ML estimates for known or invented materials (not simulated directly).

SiAg<sub>2</sub>P<sub>7</sub>Au (1 1 0) (Pmmm) by ML-DFT-r2SCAN -> surface energy 0.6 J/m2
GaAlI4 (Pna21), (112) surface by ML-r2SCAN+D4 -> surface energy 0.1 J/m2
Ag<sub>2</sub>Al (0 1 3) (Pnma) by ML-DFT-r2SCAN -> surface energy 1.0 J/m2
MgGd<sub>4</sub>O<sub>7</sub> (1 1 0) (Cmcm) by ML-r2SCAN+rVV10 -> surface energy 1.2 J/m2
TlGa<sub>8</sub>Al<sub>7</sub>As<sub>16</sub> (1 1 0) (I-42m) by ML-DFT-r2SCAN -> surface energy 0.7 J/m2
LiAu<sub>6</sub>In<sub>9</sub> (01-11) (P3m1) by ML-DFT-r2SCAN -> surface energy 0.6 J/m2
Li<sub>17</sub>N<sub>6</sub>H (10-10) (P31m) by ML-DFT-r2SCAN -> surface energy 0.7 J/m2
Sn2TeSe (R-3m), (0001) surface by ML-DFT-r2SCAN -> surface energy 0.2 J/m2